Machine-learning estimates, not calculations

Migration of the Li_La–v_La pair in hexagonal lanthanum(III) oxide (charge state -5) was studied in ML-DFT-r2SCAN, where its migration barrier equals 1.18 eV.

Migration of the Zr_C–v_C pair in 3C-carborundum (charge state +2) was studied in estimated DFT-r2SCAN, where its migration barrier equals 6.14 eV.

Migration of the P_Mo–v_Mo pair in molybdenum (Mo) was studied in estimated DFT-r2SCAN, where its migration barrier equals 1.44 eV.

The complex formed by Sb incorporated on the Zn sublattice and Zr incorporated on the Zn sublattice (Sb_Zn–Zr_Zn) in monoclinic indium gallium zinc oxide (InGaZnO4) (No. 10) (ordered arrangement of the alloy atoms) was studied in ML-predicted DFT-HSE06 (remark: shallow levels aren't counted), where its (2+/3+) charge transition level above the VBM equals 2.8 eV.

K on Zn's site next to interstitial O in ZnTe (F-43m) was studied in ML-predicted DFT-HSE06, where its E_bind (K_Zn^- + O_i^+ ⇌ (K_Zn-O_i)^0, energy released on pairing) equals 0.68 eV.

Within ML-predicted DFT-HSE06, Bi on Ge's site next to interstitial Cl in diamond-cubic Ge (Fd-3m) (remark: shallow levels aren't counted) is found to have a (0/+) charge transition level above the VBM of 0.4 eV.

The complex formed by Si incorporated on the Ga sublattice and a missing Ga atom (Si_Ga–v_Ga) in gallium mononitride (GaN) was studied in ML-estimated DFT-HSE06 (remark: shallow levels aren't counted), where its (0/+) charge transition level above the VBM equals 0.96 eV.

Within estimated DFT-HSE06, the complex formed by N incorporated on the Te sublattice and an interstitial C atom (N_Te–C_i) in cadmium(II) telluride (CdTe) is found to have an E_bind (N_Te^- + C_i^0 ⇌ (N_Te-C_i)^-, energy released on pairing) of 0.87 eV.

Within estimated DFT-HSE06, the complex formed by La incorporated on the W sublattice and O incorporated on the Se sublattice (La_W–O_Se) in 2H-tungsten(IV) selenide is found to have an E_bind (La_W^2- + O_Se^0 ⇌ (La_W-O_Se)^2-, energy released on pairing) of 0.86 eV.

Ba on Ti's site next to S on O's site in anatase TiO2 (I41/amd) was studied in ML-estimated DFT-HSE06, where its E_bind (Fermi energy at mid-gap, energy released on pairing) equals 1.82 eV.

The complex formed by C incorporated on the Zn sublattice and Ga incorporated on the Zn sublattice (C_Zn–Ga_Zn) in zinc monoxide (ZnO) was studied in ML-DFT-HSE06 (remark: shallow levels aren't counted), where its (+/3+) charge transition level below the CBM equals 0.71 eV.

Within estimated DFT-HSE06, the complex formed by Si incorporated on the Sn sublattice and a missing Sn atom (Si_Sn–v_Sn) in tetragonal rutile tin(IV) oxide (remark: shallow levels aren't counted) is found to have a (4-/3-) charge transition level above the VBM of 2.61 eV.

Within estimated DFT-HSE06, interstitial Cr next to interstitial N in monoclinic HfO2 (P21/c) is found to have an E_bind (Cr_i^+ + N_i^- ⇌ (Cr_i-N_i)^0, energy released on pairing) of 1.31 eV.

Within surrogate DFT-HSE06, the complex formed by Be incorporated on the Si sublattice and Li incorporated on the Si sublattice (Be_Si–Li_Si) in low quartz (silicon(IV) oxide) (remark: shallow levels aren't counted) is found to have a (4-/3-) charge transition level above the VBM of 4.84 eV.

Within ML-predicted DFT-r2SCAN, interstitial Mo diffusion in ordered zincblende InGaAs2 (charge state +1) is found to have a migration barrier of 0.68 eV.

The complex formed by Hf incorporated on the Al sublattice and an interstitial Cr atom (Hf_Al–Cr_i) in aluminium nitride (AlN) was studied in ML-predicted DFT-HSE06 (remark: shallow levels aren't counted), where its (-/0) charge transition level below the CBM equals 0.46 eV.